Machine-learning estimates, not calculations

α-Al2O3 (space group R-3c), Ag on Al's site next to Si on O's site / ML-HSE06 (remark: shallow levels aren't counted) / charge-state transition level (+3/+2) referenced to the VBM: 2 eV
3C-carborundum, diffusion of C-site Mn via C vacancies, +2 charge state / ML-predicted r2SCAN / migration barrier: 5.84 eV
bixbyite Sc₂O₃, As diffusing interstitially, 1- charge state / ML-r2SCAN / migration barrier: 1.14 eV
monoclinic ZrO₂, V_O-mediated Se_O diffusion, neutral charge state / ML-estimated HSE06 / migration barrier: 2.92 eV
zinc-blende CdTe (space group F-43m), Zn on Cd's site next to interstitial O / estimated HSE06 / binding energy for neutral defects (positive = bound): 0.13 eV
hexagonal BN, As-C pair (As_N–C_N) / ML-HSE06 / binding energy for As_N⁰ + C_N⁰ -> (As_N–C_N)⁰ (positive = bound): 0.54 eV
molybdenite (MoS₂) (space group P6₃/mmc), F-Te pair (F_S–Te_S) / surrogate HSE06 (remark: shallow levels aren't counted) / charge-state transition level (+1/0) referenced to the VBM: 0.51 eV
zinc-blende GaAs (space group F-43m), Al on Ga's site next to Si on Ga's site / estimated HSE06 / binding energy for Al_Ga⁰ + Si_Ga⁺¹ -> (Al_Ga–Si_Ga)⁺¹ (positive = bound): -0.02 eV
zinc-blende AlAs (space group F-43m), Ga on Al's site next to a vacancy of Al / ML-estimated HSE06 / binding energy for Ga_Al⁰ + V_Al⁺¹ -> (Ga_Al–V_Al)⁺¹ (positive = bound): 0.03 eV
B1 MgO, Zr-Cl pair (Zr_Mg–Clᵢ) / ML-estimated HSE06 (remark: shallow levels aren't counted) / charge-state transition level (0/-1) referenced to the VBM: 5.94 eV
zinc-blende Si₀.₅Ge₀.₅ (space group F-43m), P-Zr pair (P_Ge–Zr_Ge), ordered alloy / estimated HSE06 / binding energy for P_Ge⁺¹ + Zr_Ge⁰ -> (P_Ge–Zr_Ge)⁺¹ (positive = bound): 0.13 eV
monoclinic HfO₂, Lu-Si pair (Lu_Hf–Si_O) / ML-estimated HSE06 / binding energy for Lu_Hf⁻¹ + Si_O⁰ -> (Lu_Hf–Si_O)⁻¹ (positive = bound): 0.25 eV
hexagonal GaN, Ca-Sc pair (Ca_Ga–Sc_Ga) / estimated HSE06 (remark: shallow levels aren't counted) / charge-state transition level (+1/0) referenced to the VBM: 0.07 eV
anatase TiO₂ (space group I4₁/amd), Al-Cr pair (Al_Ti–Crᵢ) / ML-HSE06 / binding energy for Al_Ti⁻¹ + Crᵢ⁺² -> (Al_Ti–Crᵢ)⁺¹ (positive = bound): 0.56 eV
alpha-quartz SiO₂ (space group P3₂21), Ag-C pair (Ag_Si–C_O) / ML-predicted HSE06 (remark: shallow levels aren't counted) / charge-state transition level (-3/-5) referenced to the VBM: 7.16 eV
sinoite (Si₂N₂O), Si-site Na paired with the vanadium interstitial / ML-HSE06 (remark: shallow levels aren't counted) / charge-state transition level (+2/+1) referenced to the VBM: 1.27 eV